Estimated by a model fitted to DFT

Pm-3m HfIr3(111) on Fm-3m Co2FeAl(110)
functional: ML-predicted r2SCAN+rVV10
ideal work of separation: 4.6 J/m2

R-3m PtCoO2(01-12) on R-3m diyttrium carbide (0001)
functional: ML-predicted r2SCAN+rVV10
ideal work of separation: 4 J/m2

F-43m DyNiSb(110) on Immm Na2PtO2(001)
functional: ML-predicted r2SCAN+rVV10
ideal work of separation: 1.2 J/m2

C2/m Hf2Te(001) on Fm-3m zirconium nitride (100)
functional: ML-predicted r2SCAN+rVV10
ideal work of separation: 1.3 J/m2

I4/mmm diplatinum silicide (100) on Fddd RuGa2(001)
functional: ML-predicted r2SCAN+rVV10
remark: this method failed a lab check: work of separation
ideal work of separation: 3.2 J/m2

R-3m molybdenum diboride (10-11) on I4/mmm tungsten disilicide (001)
functional: ML-predicted r2SCAN+rVV10
ideal work of separation: 3.9 J/m2

I4/mmm NbPd3(001) on I4/mmm TaNi2(112)
functional: ML-predicted r2SCAN+rVV10
ideal work of separation: 4.6 J/m2

hafnium(0001) bonded to lithium niobate (11−20)
functional: ML-predicted r2SCAN+rVV10
remark: this method failed a lab check: a work of adhesion's change between two substrates
ideal work of separation: 2.8 J/m2

I4/mmm titanium hydride (101) on I-42d zinc germanium arsenide (110)
functional: ML-predicted r2SCAN+rVV10
remark: this method failed a lab check: work of separation
ideal work of separation: 1.2 J/m2

P6/mmm scandium diboride (11-20) on Fm-3m copper(111)
functional: ML-predicted r2SCAN+rVV10
ideal work of separation: 3.4 J/m2

Fm-3m silver(100) on R-3m Bi4Se3(0001)
functional: ML-predicted r2SCAN+rVV10
ideal work of separation: 0.9 J/m2

F-43m SiGe(110) on F-43m YPtSb(110)
functional: ML-predicted r2SCAN+rVV10
ideal work of separation: 1.9 J/m2